Estimated by a model fitted to DFT

* aluminum(001)/vanadium carbide (110) (rock salt structure) interface: ML-r2SCAN+rVV10 (remark: this method has passed no lab check, and failed one on pairs that react) W_sep 3.65 J m⁻²
* cubic dititanium carbide (100) on top of cubic SrMg(100): ML-r2SCAN+rVV10 W_sep 1.87 J m⁻²
* Re(0001) on CaCO3(10−14) (calcite structure): ML-r2SCAN+rVV10 (remark: this method failed a lab check: a work of adhesion's change between two substrates) W_sep 0.97 J m⁻²
* D03 LaMg3(110) on top of antifluorite diiridium phosphide (110): ML-r2SCAN+rVV10 W_sep 3.48 J m⁻²
* cubic Ba3SnO(100) on top of cubic Laves phase YRh2(110): ML-r2SCAN+rVV10 W_sep 2.32 J m⁻²
* Ibam Ba2ZnSb2(010) on I-42m Zr3GeO8(001): ML-r2SCAN+rVV10 W_sep 0.75 J m⁻²
* MgCu2-type ZrW2(111) on top of MgCu2-type HfMo2(111): ML-r2SCAN+rVV10 W_sep 7.07 J m⁻²
* strontium(111)/silica(110) (rutile structure) interface: ML-r2SCAN+rVV10 (remark: this method failed a lab check: a work of adhesion's change between two substrates) W_sep 1.22 J m⁻²
* iridium(111)/yttrium oxyfluoride (0001) (rhombohedral oxyfluoride structure) interface: ML-r2SCAN+rVV10 (remark: this method failed a lab check: a work of adhesion's change between two substrates) W_sep 0.52 J m⁻²
* rutile-type ruthenium dioxide (100) on top of hexagonal niobium diboride (10-11): ML-r2SCAN+rVV10 W_sep 3.07 J m⁻²
* copper(111)/ceria(111) (fluorite structure) interface: ML-r2SCAN+rVV10 (remark: this method failed a lab check: a work of adhesion's change between two substrates) W_sep 1.4 J m⁻²
* hexagonal Mo2GaC(0001) on top of rhombohedral KErTe2(10-14): ML-r2SCAN+rVV10 (remark: this method failed a lab check: work of separation) W_sep 1.84 J m⁻²
* P42/nmc ZrO2(100) on I41/a CaMoO4(001): ML-r2SCAN+rVV10 W_sep 0.76 J m⁻²
* Pm-3m LuMg(100) on Cmc21 BaZnF4(110): ML-r2SCAN+rVV10 (remark: this method failed a lab check: work of separation) W_sep 2.7 J m⁻²
* monoclinic niobium triselenide (001) on top of hexagonal cobalt(10-10): ML-r2SCAN+rVV10 W_sep 1.94 J m⁻²
* rhombohedral nickel(II) sulfide (11-20) on top of chalcopyrite CuBS2(101): ML-r2SCAN+rVV10 (remark: this method failed a lab check: work of separation) W_sep 0.98 J m⁻²
* PbFCl-type lanthanum fluorosulfide (001) on top of hexagonal SrP(10-10): ML-r2SCAN+rVV10 W_sep 0.93 J m⁻²
* cubic LuMg(110) on top of cubic zinc sulfide (110): ML-r2SCAN+rVV10 (remark: this method failed a lab check: work of separation) W_sep 2.13 J m⁻²
* Cu3Au(111)/Ta-terminated ditantalum nitride (10−11) (ε-Fe2N structure) interface: ML-r2SCAN+rVV10 (remark: this method has passed no lab check, and failed one on pairs that react) W_sep 3.84 J m⁻²
* tetragonal TiGa3(101) on top of CsCl-type YAg(100): ML-r2SCAN+rVV10 W_sep 3.02 J m⁻²
* AgMg(110)/V-terminated trivanadium silicide (001) (A15 structure) interface: ML-r2SCAN+rVV10 (remark: this method has passed no lab check, and failed one on pairs that react) W_sep 2.42 J m⁻²
* hexagonal magnesium(10-11) on top of hexagonal niobium nitride (10-12): ML-r2SCAN+rVV10 W_sep 2.78 J m⁻²
* tetragonal VNi3(112) on top of tetragonal titanium aluminide (101): ML-r2SCAN+rVV10 W_sep 4.57 J m⁻²
* F-43m TmNiSb(100) on Fm-3m AgCl(100): ML-r2SCAN+rVV10 W_sep 1.44 J m⁻²